Machine-learning estimates, not calculations

{"formula": "ScGe(001)/PtCoO2(0001)", "xc": "estimated r2SCAN+rVV10", "work of separation [J/m^2]": 5.2}
{"formula": "IrO2(100)/ZnAl2O4(110)", "xc": "estimated r2SCAN+rVV10", "remark": "this method failed a lab check: work of separation", "work of separation [J/m^2]": 2.5}
{"formula": "Mo2N(001)/MgSb2O6(100)", "xc": "estimated r2SCAN+rVV10", "remark": "this method failed a lab check: work of separation", "work of separation [J/m^2]": 2.7}
{"formula": "Pm-3m BaNbO3(100) on P63/mmc Os(10-10)", "xc": "estimated r2SCAN+rVV10", "work of separation [J/m^2]": 2.9}
{"formula": "Na(110) on TiC(001) (rock salt structure)", "xc": "estimated r2SCAN+rVV10", "remark": "this method has passed no lab check, and failed one on pairs that react", "work of separation [J/m^2]": 0.9}
{"formula": "Pm-3m LaPb3(110) on Fm-3m LaBi(100)", "xc": "estimated r2SCAN+rVV10", "work of separation [J/m^2]": 1}
{"formula": "Fe3Si(111)/KN3(100)", "xc": "estimated r2SCAN+rVV10", "remark": "this method failed a lab check: work of separation", "work of separation [J/m^2]": 0.9}
{"formula": "Hf(10-11)/Ag(100)", "xc": "estimated r2SCAN+rVV10", "work of separation [J/m^2]": 2.9}
{"formula": "Tl(10-11)/hexagonal CdSe(10-10)", "xc": "estimated r2SCAN+rVV10", "remark": "this method failed a lab check: work of separation", "work of separation [J/m^2]": 0.5}
{"formula": "NbAs2(20-1)/Zr3Te(110)", "xc": "estimated r2SCAN+rVV10", "work of separation [J/m^2]": 3.5}
{"formula": "CuAu(110)/Nb4N5(100)", "xc": "estimated r2SCAN+rVV10", "work of separation [J/m^2]": 2.3}
{"formula": "Cu(111)/Fe(100)", "xc": "estimated r2SCAN+rVV10", "work of separation [J/m^2]": 3.2}
{"formula": "Ru2Si(001)/CuGaS2(101)", "xc": "estimated r2SCAN+rVV10", "remark": "this method failed a lab check: work of separation", "work of separation [J/m^2]": 1.9}
{"formula": "Fm-3m LiBr(110) on Pnma LaYO3(001)", "xc": "estimated r2SCAN+rVV10", "work of separation [J/m^2]": 0.8}
{"formula": "Ti5Si4(101)/SnO2(100)", "xc": "estimated r2SCAN+rVV10", "remark": "this method failed a lab check: work of separation", "work of separation [J/m^2]": 3.4}
{"formula": "ZrGe(110)/PtSi(101)", "xc": "estimated r2SCAN+rVV10", "work of separation [J/m^2]": 2.6}